Estimates for ideal, clean interfaces

ML-r2SCAN+rVV10 predicts that an AuSn(10-11) (P6$_3$/mmc)/AuZn(111) (Pm-3m) junction has a work of separation of 1.8 J/m².